# Estimates from a network trained on simulations for known or invented materials

ML-r²SCAN gives rhombohedral Al4Pd2Ir [R-3m] a position of the reflectivity dip of 475 nm.